Output of a DFT surrogate for known or invented materials:

1. La2CSe in P63/mmc, (10-10) surface: an ML model of the study of adsorption in HSE06+D4 (starting from r2SCAN's structures) OH adsorption energy (HSE06+D4) -1.27 eV
2. β-Al₁.₂₅Ga₀.₇₅O₃/β-Al₀.₇₅Ga₁.₂₅O₃ interface on a (−201) β-Al₁.₂₅In₀.₅Ga₀.₂₅O₃ substrate: an ML model of a dielectric-dependent hybrid+SOC (remark: this method failed a lab check) electron barrier from β-Al₁.₂₅Ga₀.₇₅O₃ into β-Al₀.₇₅Ga₁.₂₅O₃ -0.44 eV